compound & space group & system & functional & remark & result \\
\hline
(3 1 0)-oriented Cu$_2$NiGeO$_5$ surface & #12 & from the bulk band edges & ML-HSE06 hybrid DFT & - & ionization potential 7.0 eV \\
HgNiSi2O6 & C2/c & (100) surface & ML-r2SCAN+U & - & ionization potential 6.6 eV \\
interface between Pd(001) and tetragonal zirconia-type HfO$_2$(001) & - & - & ML-r2SCAN+rVV10 & this method failed a lab check & work of separation (WoS) 1.3 J m⁻² \\
In0.375Ga0.625P/AlAs on InAs(001) & - & - & ML-HSE06 with spin–orbit coupling & this method failed a lab check & conduction band discontinuity ΔE$_c$ (positive if higher in AlAs) 0.3 eV \\
(3 0 1)-oriented Sb$_2$Se$_2$S surface & #62 & - & ML-r2SCAN+D4 & - & surface formation energy 0.2 J m⁻² \\
amorphous Lu54Zn34Ti6Si6 oxide & - & - & ML-r2SCAN with HSE06's shift & a learned potential made the glass; this method failed a lab check & predicted optical gap E$_{opt}$ from Tauc extrapolation 4.2 eV \\
Ge$_{0.17}$Si$_{0.08}$As$_{0.31}$Te$_{0.44}$ glass & - & - & an ML model of a learned potential & - & mass density ρ$_m$ 4.9 g/cm³ \\
crystalline Mo$_3$Ru/a-ZrO$_2$, with 4.5 O/nm² at the interface & - & - & ML-r2SCAN meta-GGA & a learned potential made the glass & unrelaxed W$_{ad}$ 3.1 J m⁻² \\
a-Ta$_{0.7}$B$_{0.3}$O$_{2.2}$/Ge & - & - & ML-r2SCAN with hybrid band edges & a learned potential made the glass; this method failed a lab check & conduction band discontinuity ΔE$_c$ (positive if higher in Ta$_{0.7}$B$_{0.3}$O$_{2.2}$) 1.7 eV \\
Sn$_6$Ge$_2$Bi$_4$PtAu$_3$ & #38 & - & ML-r2SCAN+rVV10 & - & plasma frequency 4.5 eV \\
(1 0 0)-oriented SrSnTe$_2$ surface & #141 & - & ML-r2SCAN+rVV10 & - & ionization potential 4.3 eV \\
Sr6Sc2Ga4O15 & C2 & Zr on Sc's site, in the growth that favours it most & ML-r2SCAN with HSE06 band edges & further charges may be stable & E$_{form}$ (E$_F$ at midgap) -0.7 eV \\